Surrogate-model predictions

formula, space group, case, method, result
orthorhombic N2 O1 Si2, "Cmc21, orthorhombic", Zr_Si-Al_Si pair, ML-HSE06, E_b for neutral defects (> 0 is attractive) 0.24 eV
CuAu-I ordered InGaAs2, -, "Si_Ga-Hf_In pair, atomically ordered alloy", ML-predicted HSE06, E_b for Hf_In^{+} + Si_Ga^{+} -> (Hf_In–Si_Ga)^{2+} (> 0 is attractive) -0.28 eV
α-quartz SiO2, -, V_Si-C_O pair, ML-predicted HSE06, E_b for C_O^{2+} + V_Si^{0} -> (C_O–V_Si)^{2+} (> 0 is attractive) 10.2 eV
HfZrO4, Pc, "In on Hf's site next to Sb on Zr's site, an ordered alloy", surrogate HSE06, E_b for In_Hf^{-} + Sb_Zr^{+} -> (In_Hf–Sb_Zr)^{0} (> 0 is attractive) 0.27 eV
cubic C, "Fd-3m, cubic", Be_i-As_C pair, estimated HSE06, E_b for neutral defects (> 0 is attractive) 0.92 eV
cubic Sc2O3, -, N_i-F_O pair, ML-predicted HSE06, E_b for F_O^{+} + N_i^{3-} -> (F_O–N_i)^{2-} (> 0 is attractive) 2.15 eV
4H-SiC, -, Sn_C-N_Si pair, surrogate HSE06, "E_b for n-type limit, E_F = E_c (> 0 is attractive) 2.06 eV"
Al1 N1, -, O_N-Cl_N pair, ML-estimated HSE06, "E_b for p-type limit, E_F = E_v (> 0 is attractive) -0.94 eV"
m-HfO2, -, H_i-Be_i pair, surrogate HSE06, E_b for Be_i^{0} + H_i^{-} -> (Be_i–H_i)^{-} (> 0 is attractive) 0.37 eV
Ga1 Sb1, -, Sn_Ga-Ga_Sb pair, surrogate HSE06, E_b for neutral defects (> 0 is attractive) 1.33 eV
Ge, -, S_Ge-O_Ge pair, estimated HSE06, E_b for neutral defects (> 0 is attractive) 1.56 eV
2H-WS2, -, Cl_i-P_S pair, ML-HSE06, E_b for neutral defects (> 0 is attractive) 1.94 eV
m-ZrO2, -, Zr_O-I_O pair, ML-estimated HSE06, E_b for neutral defects (> 0 is attractive) 1.32 eV
Ga1 N1, -, K_i-Li_Ga pair, surrogate HSE06, E_b for Li_Ga^{0} + K_i^{+} -> (Li_Ga–K_i)^{+} (> 0 is attractive) 0.8 eV
zinc-blende InP, F-43m, Cu on In's site next to Te on P's site, surrogate HSE06, E_b for E_F = E_v + E_g/2 (> 0 is attractive) 1.03 eV
InGaZnO4, P2/m, "Ga on Zn's site next to Ta on Zn's site, an ordered alloy", ML-predicted HSE06, E_b for Ga_Zn^{+} + Ta_Zn^{+} -> (Ga_Zn–Ta_Zn)^{2+} (> 0 is attractive) -0.27 eV
MgO, Fm-3m, Al on Mg's site next to interstitial Ni, ML-predicted HSE06, "E_b for n-type limit, E_F = E_c (> 0 is attractive) 0.55 eV"
cubic Y2O3, "Ia-3, cubic", O_i-Nb_Y pair, ML-HSE06, E_b for Nb_Y^{2+} + O_i^{0} -> (Nb_Y–O_i)^{2+} (> 0 is attractive) 0.29 eV
2H-WSe2, "P63/mmc, hexagonal", C_i-Ca_W pair, ML-predicted HSE06, E_b for Ca_W^{2-} + C_i^{+} -> (Ca_W–C_i)^{-} (> 0 is attractive) 2.28 eV
rutile GeO2, P42/mnm, "vacancy of O next to interstitial vanadium (V, which isn't a vacancy)", surrogate HSE06, E_b for V_O^{+} + vanadium_i^{2+} -> (V_O–vanadium_i)^{3+} (> 0 is attractive) 0.88 eV
diamond cubic Si, Fd-3m, Ag on Si's site next to Ag on Si's site, estimated HSE06, E_b for Ag_Si^{-} + Ag_Si^{-} -> (Ag_Si–Ag_Si)^{2-} (> 0 is attractive) 1.55 eV
2H-MoS2, P63/mmc, Cl on S's site next to Si on Mo's site, surrogate HSE06, E_b for neutral defects (> 0 is attractive) 1.45 eV
h-BN, "P63/mmc, hexagonal", V_N-Zr_B pair, ML-HSE06, E_b for neutral defects (> 0 is attractive) 4.83 eV
hafnon (HfSiO4), -, W_Si-S_O pair, surrogate HSE06, E_b for neutral defects (> 0 is attractive) 0.73 eV